Estimates, from a fitted model

# ML-estimated thermal conductivity κ [W/m·K]; ML-estimated energy of formation [eV/atom]
Cs4CdAs2Cl12: 0.400 -1.53
LaV2AgO6: 1.47 -2.58
Ga2Fe3OsRu3: 14.8 -0.16
V2CoS6: 6.3 -0.81
Sc4FeSb2Te10: 1.11 -0.86
FeSe2H4NO8: 1.68 -0.94
LiY0.43Lu0.57F4: 4.14 -4.04
Ag3GeP7: 1.56 -0.09
Zn0.919Ga0.049S0.95Te0.05: 6.7 -1.01
CsAg5S3: 0.228 -0.39
monoclinic Rb2CdP2O7 [C2/c, No. 15]: 1.41 -2.44
tetragonal KBaBi [P4/nmm, No. 129]: 1.07 -0.85
TaAlRh: 10.8 -0.66
SrBPbSe3F: 0.86 -1.42
MnAsSe3 [R-3]: 3.66 -0.42
Eu3Si2O7: 3.30 -3.38